Rough figures, taken from calculations and perturbed at random.

In the case of the Si0.09375Ge0.90625/Si0.625Ge0.375 interface on Si0.09375Ge0.90625(001), the ΔEc (second layer relative to the first layer) from approximate HSE06+SOC is -0.72 eV.
Entry for the Nb2O5(100)/MgTi2O5(001) interface: approximate r²SCAN+rVV10 with HSE06 band edges ΔEv (film relative to the substrate) = about -0.2 eV.
We consider Os in Rh at 550 K, for which the approximate r2SCAN segregation energy at the most favourable site is about -0.03 eV.
According to approximate r²SCAN (VASP, relaxed), the electron Schottky barrier shift ΔφBn for arsenic substituted for silicon at site 5 (next to 1 Ti and 4 Si) in atomic layer 1 of wide sample 6 of an amorphous Ti0.50Si0.50 contact on silicon equals about -0.01 eV.
For a system consisting of TiAl(110) on top of AlGaAs2(001) [zincblende (100)] (remark: this method failed a lab check: a barrier's change between two metals on one substrate), the approximate r²SCAN+rVV10 with HSE06 band edges electron injection barrier is 1.37 eV.
The approximate r²SCAN+rVV10 with HSE06 band edges result for the ΔEc (top layer relative to the bottom layer) of PtSTe on GaSe is -0.6 eV.
As for W in Al at 500 K, the segregation energy at the most favourable site with approximate r2SCAN comes out at -0.2 eV.
For Pt in hcp Co at 800 K, approximate r2SCAN gives the segregation energy at the most favourable site as -0.3 eV.
Result for the S–Sn complex (SO–SnZn) in wurtzite zinc(II) oxide, approximate r2SCAN level, metastable charge-state transition level (0/+) referenced to the VBM: 0.9 eV.
For the Sc–vacancy complex (ScAl–VN) in wurtzite aluminium nitride, the approximate PBE0 charge-state transition level (-/0) referenced to the VBM is 4.99 eV.
What does approximate r2SCAN give for the impurity energy at the interface relative to the Ge interior of an interstitial bromine impurity at the film-substrate interface of Si0.5Ge0.5 on Ge(001) (1.55×10¹⁴ per cm²) (remark: the alloy is an ordered stand-in)? about -0.11 eV.
Next is the Zr–O complex (Zr_In–O_i) in bixbyite indium sesquioxide, where approximate HSE06 puts the complex binding energy for Fermi level at the host's own trapped hole's level (positive means attraction) at about -0.41 eV.
